Surrogate-model predictions

Formula, Method, Separation work [J m-2]
I41/amd MoB(001) on Pnma TiSi(210), ML-predicted r²SCAN+rVV10, 3.63